ML-r2SCAN+rVV10 predicts that amorphous Nb39Fe16H24C21 at 2.229 g/cm³ (remark: a learned potential made the glass) has an E_form of 0.01 eV atom⁻¹. ML-r2SCAN gives Ba7Zn8Ga9Ge2Au8 (P-31m, trigonal) a bare plasma frequency ω_pl of 3.51 eV. ML-r2SCAN predicts that InPuF5 (P21/c) has a hole effective mass of 4.1 m_0. ML-HSE06 predicts that the point defect Cl(Se) in Ag3NbSe2S2 (Cmm2, orthorhombic) (remark: further charges may be stable) has a (0/−1) thermodynamic transition level above the valence band edge of 1.87 eV. ML-r2SCAN+rVV10 gives a film of CoSn2(110) on YNiSb(110) (remark: this method failed a lab check) a work of separation W_sep of 1.91 J/m^2. ML-r2SCAN predicts that the (110) surface of Nb2CuSi2 (P4/mbm) has a workfunction of 4.42 eV. ML-r2SCAN+rVV10 predicts that a film of cubic CdS(110) on PtP2(110) (remark: this method failed a lab check) has a work of separation W_sep of 1.20 J/m^2. ML-r2SCAN+rVV10 predicts that a (110)-oriented surface of LiZn2ScSe4 (Pmn21, orthorhombic) has a valence band maximum below the vacuum level of 6.29 eV. ML-r2SCAN+rVV10 gives a-Ge0.11Si0.74Te0.15 (remark: a learned potential made the glass) a mass density of 3.72 g/cm³. ML-r2SCAN and r2SCAN+rVV10 gives AlZnHgGeTe3 (R3m, rhombohedral) a static dielectric constant ε_0 of 17.2. ML-r2SCAN gives Cu6AlSn (P4/mmm, tetragonal) a formation enthalpy of -0.06 eV atom⁻¹. ML-HSEsol predicts that Li3Y2ScSe6 (C2/m, monoclinic) (remark: without LO-TO splitting) has a highest phonon wavenumber at q = 0 (without LO–TO splitting) of 294 cm-1.